MgSe0.5625S0.4375–In0.1875Al0.8125As0.625Sb0.375 heterointerface, coherently strained to (110)-oriented Al0.875Ga0.125Sb / ML-HSE06 + spin-orbit coupling (remark: this method failed a lab check) / hole barrier from the first layer into the second -1.97 eV
In0.1875Ga0.8125As0.75Sb0.25–Zn0.25Cd0.5Mg0.25Se heterointerface, coherently strained to (001)-oriented GaAs / ML-HSE06 + spin-orbit coupling (remark: this method failed a lab check) / hole barrier from the first layer into the second 1.38 eV
InP0.8125As0.1875–Al0.625Ga0.375As0.625Sb0.375 heterointerface, coherently strained to (001)-oriented InP / ML-HSE06 + spin-orbit coupling (remark: this method failed a lab check) / hole barrier from the first layer into the second -0.40 eV
Al0.1875Ga0.8125As0.25Sb0.75–In0.5Al0.5As0.0625P0.9375 heterointerface, coherently strained to (001)-oriented GaAs / ML-HSE06 + spin-orbit coupling (remark: this method failed a lab check) / hole barrier from the first layer into the second 1.54 eV
InAs0.9375Sb0.0625/AlAs0.5Sb0.5 on InP(001) / ML-HSE06 + spin-orbit coupling (remark: this method failed a lab check) / hole barrier from the first layer into the second 0.28 eV
In0.3125Ga0.6875As0.75Sb0.25–Ga0.375Al0.625As heterointerface, coherently strained to (001)-oriented In0.3125Ga0.6875As / ML-HSE06 + spin-orbit coupling (remark: this method failed a lab check) / hole barrier from the first layer into the second 0.63 eV
Hg0.3125Zn0.6875Se0.875Te0.125–Al0.25Ga0.75As0.0625Sb0.9375 heterointerface, coherently strained to (001)-oriented GaSb / ML-HSE06 + spin-orbit coupling (remark: this method failed a lab check) / hole barrier from the first layer into the second -0.75 eV
Al0.25Ga0.75Sb/In0.8125Al0.1875As on InAs(001) / ML-HSE06 + spin-orbit coupling (remark: this method failed a lab check) / hole barrier from the first layer into the second 0.57 eV